Output of a DFT surrogate for materials that may not exist (not calculations)

1. Fm-3m LaMg3(110) on C2/m Ga4GeO8(20-1): ML-r2SCAN+rVV10 with HSE06 band edges (remark: this method failed a lab check) electron barrier 0.18 eV
2. Fm-3m Ag(111) on I4/mmm Ba4Sb2O(001): ML-r2SCAN+rVV10 with HSE06 band edges (remark: this method failed a lab check) electron barrier 0.15 eV
3. YF<sub>3</sub>(101) covered by TiSi<sub>2</sub>(001) [Fddd]: ML-r2SCAN+rVV10 with HSE06 band edges (remark: this method failed a lab check) electron barrier 2.85 eV
4. KYS<sub>2</sub>(0001) covered by NbAs<sub>2</sub>(001): ML-r2SCAN+rVV10 with HSE06 band edges (remark: this method failed a lab check) electron barrier 2.37 eV
5. Fm-3m Pt(100) on C2/m As2Te3(001): ML-r2SCAN+rVV10 with HSE06 band edges (remark: this method failed a lab check) electron barrier 0.23 eV
6. cubic CdSe(110) covered by Ti(10-11): ML-r2SCAN+rVV10 with HSE06 band edges (remark: this method failed a lab check) electron barrier -0.37 eV
7. CsCl(110) covered by TiN(100): ML-r2SCAN+rVV10 with HSE06 band edges (remark: this method failed a lab check) electron barrier 1.72 eV
8. AlF<sub>3</sub>(01-12) covered by Al(110): ML-r2SCAN+rVV10 with HSE06 band edges (remark: this method failed a lab check) electron barrier 2.03 eV